Rough figures, taken from calculations and perturbed at random.

The approximate HSE06 + spin-orbit coupling data give the conduction band offset (second layer relative to the first layer) for In0.0625Ga0.9375As0.375Sb0.625/In0.0625Al0.9375As, pseudomorphic on InP(001) as 0.19 eV.
For the impurity segregation energy (interface minus bulk AlN) for Te in place of N at the interface of AlN on GaN(0001) (2.85×10¹⁴ per cm²), the approximate DFT-r2SCAN value is about -1.3 eV.
[approximate DFT-r2SCAN] The impurity segregation energy (interface minus bulk In0.25Ga0.75N) for H as an interstitial at the interface of In0.25Ga0.75N on GaN(0001) (2.85×10¹⁴ per cm²) is -0.1 eV.
The valence band offset (bottom layer relative to the top layer) that approximate r²SCAN+rVV10 with HSE06 band edges assigns to a bilayer with SnSe2 on top of antimonene (remark: unreliable, as it has next to no gap; this method failed a lab check: barrier for holes) is about 1.19 eV.
Question: For Ta(i) migration in zinc-blende ZnTe (charge state +2, unpaired electrons: 3) (remark: The search reached its limit of time before it had tried every likely hop, so a lower path is likelier than usual; If the spin changes on the way, to 1 unpaired electrons, the barrier in r2SCAN could be as low as 1.74 eV), what is the migration barrier in all three dimensions in approximate DFT-HSE06? Answer: about 2.08 eV.
What does approximate dielectric-dependent hybrid + spin-orbit coupling give for the valence band offset (first layer relative to the second layer) of KNb0.75Sb0.25O3/KTaO3, pseudomorphic on SrTiO3(001)? about 0.0 eV.
For LiB3O5(100) (Pna2_1) on top of HfS3(001) (P2_1/m), we find the approximate r²SCAN+rVV10 work of separation to be 0.33 J m⁻².
Q: What is the approximate r²SCAN+rVV10 work of separation for HfB2(0001) (P6/mmm) on top of SrP(10-10) (P-62m) (remark: this method failed a lab check: work of separation)? A: 2.28 J m⁻².
The approximate DFT-r2SCAN prediction for the energy change on moving the impurity from bulk germanium to the interface of C in place of Ge or Si at the interface of Ge on Si(001) (1.69×10¹⁴ per cm²) is about -0.35 eV.
[approximate DFT-r2SCAN] The impurity transfer energy from bulk GaN to bulk Al0.25Ga0.75N for Sc in place of Al or Ga at the interface of Al0.25Ga0.75N on GaN(0001) (2.85×10¹⁴ per cm²) is about 0.0 eV.
Property: E_bind (positive if bound) for neutral defects; system: the tungsten-vacancy pair (W(Hf)–V(Zr)) in HfZrO4 (Pc, ordered alloy) (remark: v_Zr(0) can rearrange into a lower defect; the host may rearrange around v_Zr(0); v_Zr can rearrange into a lower defect; a level of W_Hf–v_Zr may be missing); approximate DFT-HSE06 value: about 4.02 eV.
In the approximate DFT-r2SCAN description of substitutional Pb on Ge or Si sites at the Ge/Si0.25Ge0.75(001) interface (1.59×10¹⁴/cm²) (remark: the alloy is an ordered stand-in), the energy at the Ge site in the second atomic layer of Si0.25Ge0.75 relative to the main interface site is 0.00 eV.
If approximate DFT-r2SCAN is used for B(i) migration in α-quartz GeO2 (charge state +3) (remark: r2SCAN's barrier changed by +0.32 eV from the smaller supercell to the larger, so it may not be converged in the cell's size), the resulting migration energy (E_m) parallel to [0 0 1] is 0.21 eV.
The short answer is that the approximate DFT-r2SCAN E_seg at the most stable site for B in Ti at 800 K is -0.86 eV.
Estimated E_bind (positive if bound) for neutral defects for the gallium-nitrogen pair (Ga(As)–N(As)) in zinc-blende GaAs (F-43m) (approximate DFT-HSE06): about 0.10 eV.
[approximate r²SCAN+rVV10 with HSE06 band edges] The valence band offset (film relative to the substrate) for PbTiO3(100) (P4mm) grown on BN(100) (F-43m) is about -0.7 eV.
Result for Ti(i) migration in orthorhombic YF3 (charge state +4), approximate DFT-r2SCAN level, migration energy (E_m) parallel to [0 1 0]: about 1.2 eV.
The predicted E_bind (positive if bound) for neutral defects for the aluminum-tantalum pair (Al(Hf)–Ta(Hf)) in HfZrO4 (Pc, ordered alloy), using approximate DFT-HSE06, is about 3.8 eV.
